ML-DFT (r2SCAN) predicts that Au2Sc (#129) has an intrinsic resistivity at 300 K of 12.3 uOhm cm. ML-r2SCAN+rVV10 with HSE06 band edges gives cubic Xe(111) deposited on cubic MgAl2O4(110) a valence band offset ΔEv (positive if lower in the substrate) of -0.37 eV. ML-DFT (r2SCAN) predicts that Mg3Ni on amorphous SiO2 (remark: a learned potential made the glass; this method failed a lab check) has an effective work function of 3.31 eV. ML-DFT (r2SCAN) predicts that amorphous magnesium tantalum aluminum oxide (Mg0.42Ta0.29Al0.29O1.58) (remark: a learned potential made the glass) has a formation energy E_f of -2.99 eV per atom. ML-DFT (r2SCAN) gives KV3O8 (#63) a low-frequency dielectric constant of 13.9. ML-DFT (r2SCAN) gives Li2TaNbO6 (R3) an average linear thermal expansion coefficient at room temperature of 12.1 10⁻⁶/K. ML-r2SCAN+rVV10 with HSE06 band edges gives a hexagonal WN(0001)/anti-K2NiF4-type Ca4P2O(001) stack (remark: this method failed a lab check) a Schottky barrier Φn of 0.21 eV. ML-DFT (r2SCAN) gives Ru in contact with AlGaN2(10-10) an interfacial energy per unit area (γ_int) of 3.03 J/m2.